compound & method & result \\
\hline
monoclinic As2Se3(010)/perovskite YScO3(100) interface & ML-r2SCAN+rVV10 with HSE06 band edges & valence-band edge of As2Se3 above that of YScO3 1.56 eV \\
I4/mmm RbAgO(100) on I-42d CuGaS2(103) & ML-r2SCAN+rVV10 with HSE06 band edges & valence-band edge of RbAgO above that of CuGaS2 -0.27 eV \\
chalcopyrite-type CuPN2(101)/trigonal Te(10-10) interface & ML-r2SCAN+rVV10 with HSE06 band edges & valence-band edge of CuPN2 above that of Te -1.25 eV \\
C2/m As2Te3(001) on P-3m1 La2O3(0001), fit 2 & ML-r2SCAN+rVV10 with HSE06 band edges & valence-band edge of As2Te3 above that of La2O3 1.78 eV \\
cubic BaO(100)/orthorhombic SiTe2(110) interface, lattice match 2 & ML-r2SCAN+rVV10 with HSE06 band edges & valence-band edge of BaO above that of SiTe2 0.16 eV \\
tetragonal Cu2HgGeS4(001)/rhombohedral ZnGeO3(0001) interface & ML-r2SCAN+rVV10 with HSE06 band edges & valence-band edge of Cu2HgGeS4 above that of ZnGeO3 1.97 eV \\
cubic GaP(110)/cubic ZrO2(110) interface & ML-r2SCAN+rVV10 with HSE06 band edges & valence-band edge of GaP above that of ZrO2 2.94 eV \\
Pnma GeSe(001) on I4/mmm Ba2HfS4(001) & ML-r2SCAN+rVV10 with HSE06 band edges & valence-band edge of GeSe above that of Ba2HfS4 1.17 eV \\
tetragonal SrMoO4(001)/orthorhombic ZnSiN2(010) interface & ML-r2SCAN+rVV10 with HSE06 band edges & valence-band edge of SrMoO4 above that of ZnSiN2 -1.81 eV \\
antifluorite Na2O(111)/trigonal SrSb2O6(11-20) interface & ML-r2SCAN+rVV10 with HSE06 band edges & valence-band edge of Na2O above that of SrSb2O6 2.08 eV \\
Fm-3m PbSe(110) on Cm ScAl3N4(010) [wurtzite (11-20)] & ML-r2SCAN+rVV10 with HSE06 band edges & valence-band edge of PbSe above that of ScAl3N4 1.71 eV \\
spinel MgIn2S4(100)/cubic CaSe(100) interface, lattice match 2 & ML-r2SCAN+rVV10 with HSE06 band edges & valence-band edge of MgIn2S4 above that of CaSe -1.35 eV \\
orthorhombic SrCaSi(100)/orthorhombic Si2N2O(010) interface & ML-r2SCAN+rVV10 with HSE06 band edges & valence-band edge of SrCaSi above that of Si2N2O 3.25 eV \\
hexagonal perovskite Ba5Nb4O15(0001)/trigonal Ge2Sb2Te5(0001) interface & ML-r2SCAN+rVV10 with HSE06 band edges & valence-band edge of Ba5Nb4O15 above that of Ge2Sb2Te5 -1.68 eV \\
antiperovskite Sr3BiN(110)/delafossite CuCrO2(1-102) interface & ML-r2SCAN+rVV10 with HSE06 band edges & valence-band edge of Sr3BiN above that of CuCrO2 2.22 eV \\
trigonal CaZn2P2(10-11)/rhombohedral Al4C3(0001) interface & ML-r2SCAN+rVV10 with HSE06 band edges & valence-band edge of CaZn2P2 above that of Al4C3 0.84 eV \\